Values estimated by a neural network for possibly hypothetical materials

[ML-HSE06 + SOC] Hg0.25Mg0.75S0.5625Te0.4375/In0.375Ga0.625As0.5625Sb0.4375 on Al0.8125Ga0.1875Sb(001) (remark: this method failed a lab check): valence band offset of the first layer with respect to the second layer = -1.12 eV
[ML-hybrid DFT (HSE06)] topaz-type Al2GeO4F2, S_F (remark: further charges may be stable): charge-state transition level (0/+) referenced to the VBM = 2.44 eV
[ML-DFT (r2SCAN)] Al–Hf–O–N glass (33.8 at.% Al, 7.4 at.% Hf, 45.3 at.% O and 13.5 at.% N) (remark: a learned potential made the glass): static dielectric constant = 11.2
[ML-DFT (r2SCAN)] ordered AlAs0.5P0.5 (I-42d): conduction-band effective mass = 0.34 m₀
[ML-r2SCAN with HSE06 band edges] scheelite-type CaWO4, Li_Ca (remark: further charges may be stable): charge-state transition level (-/0) referenced to the VBM = 1.02 eV
[ML-DFT (r2SCAN)] CdIn31P31Te (P-421m): ΔHf = -0.37 eV per atom
[ML-r2SCAN with HSE06's shift] GeSiS glass (atomic ratio Ge:Si:S = 20:11:69) (remark: a learned potential made the glass; this method failed a lab check): estimated E_Tauc = 2.43 eV
[ML-r2SCAN+rVV10 with HSE06 band edges] GdVO4 (110) with a NaLuS2 (10-14) overlayer (remark: 4f levels left out): valence band offset of the film with respect to the substrate = 2.95 eV